Estimated by a model fitted to DFT

According to ML-predicted HSE06, a pair made of a cadmium substitutional on silicon and a sulfur substitutional on nitrogen in Si2N2O (space group Cmc21, #36) has an E_bind (Cd_Si^{-} + S_N^{+} -> (Cd_Si–S_N)^{0}, > 0 is attractive) of 1.62 eV.
According to ML-predicted HSE06, a pair made of an arsenic substitutional on zinc and a magnesium substitutional on zinc in wurtzite ZnO (remark: shallow levels aren't counted) has a double donor level (2+/+) above E_v of 1.41 eV.
According to ML-HSE06, a pair made of an aluminum substitutional on tin and an arsenic substitutional on oxygen in romarchite (SnO) has an E_bind (neutral pair from neutral constituents, > 0 is attractive) of 0.95 eV.
At the surrogate HSE06 level, a pair made of a titanium substitutional on hafnium and a tungsten substitutional on hafnium in HfO2 (space group Pca21, #29) shows an E_bind (Ti_Hf^{0} + W_Hf^{+} -> (Ti_Hf–W_Hf)^{+}, > 0 is attractive) of 0.19 eV.
At the ML-HSE06 level, a pair made of an iron substitutional on indium and sodium in an interstitial position in zinc blende InP (remark: shallow levels aren't counted) shows a donor level (+/0) above E_v of 0.32 eV.
According to estimated HSE06, migration of the ruthenium interstitial in ZrO2 (space group P21/c, #14) (monoclinic, charge state +3) has a migration barrier of 3.18 eV.
At the estimated HSE06 level, a pair made of an iron substitutional on silicon and a germanium substitutional on silicon in alpha-quartz SiO2 (space group P3221, #154) (remark: shallow levels aren't counted) shows a double acceptor level (-/2-) above E_v of 7.75 eV.
According to surrogate HSE06, a pair made of a chlorine substitutional on nitrogen and a fluorine substitutional on nitrogen in h-BN (space group P63/mmc, #194) (remark: shallow levels aren't counted) has a donor level (+/0) above E_v of 3.41 eV.
At the ML-predicted HSE06 level, a pair made of a sulfur substitutional on oxygen and a zirconium substitutional on yttrium in bixbyite Y2O3 shows an E_bind (S_O^{0} + Zr_Y^{0} -> (S_O–Zr_Y)^{0}, > 0 is attractive) of 0.57 eV.
According to surrogate HSE06, a pair made of a boron substitutional on aluminum and an antimony substitutional on aluminum in 2H-AlN has an E_bind (neutral pair from neutral constituents, > 0 is attractive) of 0.71 eV.
According to ML-estimated HSE06, a pair made of a phosphorus substitutional on silicon and a sulfur substitutional on silicon in 4H-SiC has an E_bind (Fermi level in the middle of the gap, > 0 is attractive) of -0.66 eV.
According to ML-HSE06, La on Zr's site next to interstitial Fe in HfZrO4 (space group Pc) (an ordered alloy) has an E_bind (neutral pair from neutral constituents, > 0 is attractive) of 3.33 eV.
According to surrogate HSE06, a pair made of substitutional germanium and substitutional magnesium in diamond cubic Si (space group Fd-3m, #227) has an E_bind (neutral pair from neutral constituents, > 0 is attractive) of 0.31 eV.
At the ML-HSE06 level, a pair made of a lanthanum substitutional on titanium and chromium in an interstitial position in rutile TiO2 (space group P42/mnm, #136) shows an E_bind (La_Ti^{0} + Cr_i^{3+} -> (La_Ti–Cr_i)^{3+}, > 0 is attractive) of 0.27 eV.
According to estimated r2SCAN, Mn migration by the interstitial mechanism in GeO2 (space group P3121) (α-quartz, charge +3) has a migration barrier of 0.41 eV.
At the ML-HSE06 level, a pair made of a lithium substitutional on aluminum and fluorine in an interstitial position in α-Al2O3 (space group R-3c, #167) shows an E_bind (Li_Al^{2-} + F_i^{0} -> (Li_Al–F_i)^{2-}, > 0 is attractive) of 0.76 eV.
At the estimated r2SCAN level, zinc-vacancy-assisted migration of zinc-site germanium in ZnTe (space group F-43m, #216) (zinc-blende, charge state -2) shows a migration barrier of 1.6 eV.
According to estimated HSE06, a pair made of a barium substitutional on scandium and a germanium substitutional on scandium in C-type Sc2O3 has an E_bind (Ba_Sc^{0} + Ge_Sc^{+} -> (Ba_Sc–Ge_Sc)^{+}, > 0 is attractive) of 0.84 eV.
At the ML-predicted HSE06 level, N on As's site next to Ta on Ga's site in CuAu-I ordered InGaAs2 (space group P-4m2) (an ordered alloy) shows an E_bind (N_As^{0} + Ta_Ga^{+} -> (N_As–Ta_Ga)^{+}, > 0 is attractive) of 0.27 eV.
At the ML-HSE06 level, a pair made of a silicon vacancy defect and nitrogen in an interstitial position in zinc blende SiGe (ordered alloy structure) shows an E_bind (neutral pair from neutral constituents, > 0 is attractive) of 1.87 eV.
At the estimated r2SCAN level, migration of the boron interstitial in MgO (space group Fm-3m, #225) (rock-salt, charge state +1) shows a migration barrier of 2.01 eV.
At the estimated HSE06 level, a pair made of a silicon substitutional on oxygen and a zirconium substitutional on gallium in monoclinic Ga2O3 (remark: shallow levels aren't counted) shows a transition level (3+/+) below E_c of 2.06 eV.
At the estimated HSE06 level, a pair made of a sodium substitutional on zinc and potassium in an interstitial position in zinc blende ZnSe shows an E_bind (Na_Zn^{-} + K_i^{+} -> (Na_Zn–K_i)^{0}, > 0 is attractive) of 0.57 eV.
At the estimated HSE06 level, a pair made of a magnesium substitutional on titanium and a silicon substitutional on titanium in antiferrodistortive TiSrO3 (remark: shallow levels aren't counted) shows a transition level (0/2-) above E_v of 0.83 eV.